# Learned estimates of DFT results

compound; space group; case; functional; c-axis lattice thermal conductivity [W/(m K)]
Na3Cu2FeO6; C2/m; at 300 K; ML-r2SCAN+U; 7.0